Surrogate-model predictions

3C-carborundum (F-43m), gallium at the carbon position complexed with phosphorus at the silicon position / estimated HSE / binding energy (positive if they attract) (between neutral defects) 2.38 eV
monoclinic hafnium dioxide, barium at the hafnium position complexed with phosphorus at the oxygen position / surrogate HSE / binding energy (positive if they attract) (Fermi level at the conduction band's bottom) -0.21 eV
indium gallium zinc oxide (InGaZnO4) (P2/m), calcium at the indium position complexed with tungsten at the zinc position, an ordered alloy / ML-predicted HSE / binding energy (positive if they attract) (Ca_In(-1) + W_Zn(+3) → Ca_In–W_Zn(+2)) 0.93 eV